Crystal & Symmetry & System & Functional & Remark & Result \\
\hline
junction between Sr$_{0.5}$Pb$_{0.5}$Zr$_{0.25}$Sn$_{0.75}$O$_{3}$ and SrSn$_{0.25}$Ti$_{0.75}$O$_{3}$, pseudomorphic on SrTiO$_{3}$(001) & - & - & an ML model of a dielectric-dependent hybrid + SOC & this method failed a lab check & hole barrier from the first layer into the second 0.69 eV \\
Pt$_{2}$CoFe & Pmma & (001) face & ML-r2SCAN meta-GGA & - & surface energy 1.90 J/m² \\
Os(0001) on Ta2O5(111) (B-type pentoxide structure) & - & - & ML-r2SCAN+rVV10 with HSE06 band edges & - & electron barrier 1.37 eV \\
In$_{2}$Pd$_{2}$Y$_{3}$ & Cmmm & - & ML-r2SCAN meta-GGA & - & formation energy -0.79 eV per atom \\
Na$_{6}$BrCl$_{5}$ & C2/m & - & ML-r2SCAN meta-GGA & - & bulk modulus 25.2 GPa \\
junction between GaAsP (12.5% P) and InGaP (31.25% In), pseudomorphic on GaAs(001) & - & - & ML-HSE06 + SOC & this method failed a lab check & electron barrier from the first layer into the second 0.19 eV \\
IrCoSrO$_{6}$ & P312 & 300 K & ML-r2SCAN+U & - & isotopically pure lattice thermal conductivity 6.5 W/(m K) \\
bilayer AcAgP$_{2}$Se$_{6}$ & - & - & ML-r2SCAN+rVV10 & this method failed a lab check & work of separation 0.264 J/m² \\
S dissolved in Ir at 400 K & - & - & ML-r2SCAN meta-GGA & - & free energy of segregation to grain boundaries -1.93 eV \\
XeF$_{2}$(110) (I4/mmm) deposited on Cu$_{2}$ZnSnS$_{4}$(100) (I$\bar{4}$) & - & - & ML-r2SCAN+rVV10 with HSE06 band edges & - & valence offset (film less substrate) -1.60 eV \\
WS$_{2}$ monolayer contacted by Sb(0001) & - & - & ML-r2SCAN+rVV10 & - & unrelaxed work of separation 0.25 J/m² \\
P-6m2 MoP(10-11) on P-421m BaSe3(100) & - & - & ML-r2SCAN+rVV10 with HSE06 band edges & this method failed a lab check & electron barrier 1.08 eV \\
Y$_{4}$PSe$_{3}$ & I4mm & - & ML-r2SCAN meta-GGA & - & predicted band gap 0.00 eV \\
HgNa$_{2}$SbTe$_{4}$ & I$\bar{4}$ & - & ML-r2SCAN+rVV10 & - & predicted band gap 0.00 eV \\
Hf1 Ir1 O6 Sr2 & Fm-3m & - & ML-r2SCAN meta-GGA & - & formation energy -2.72 eV per atom \\
Ru$_{3}$In$_{13}$ZrY$_{4}$ & C222 & - & ML-r2SCAN meta-GGA & - & bulk modulus 86 GPa \\